# Output of a DFT surrogate for materials that may not exist

With ML-r²SCAN, we obtain for SrZnAg (Pnma) a total density of states (TDOS) at EF of 0.561 per eV per atom.
Calculations on Pt2HfGe2 (I4/mmm, tetragonal) with ML-r²SCAN yield a total density of states (TDOS) at EF of 0.397 per eV per atom.
Calculations on Al3CrY3 (Imm2, orthorhombic) with ML-r²SCAN yield a total density of states (TDOS) at EF of 0.546 per eV per atom.
With ML-r²SCAN, we obtain for Co4TeN (P2/m, monoclinic) a total density of states (TDOS) at EF of 0.454 per eV per atom.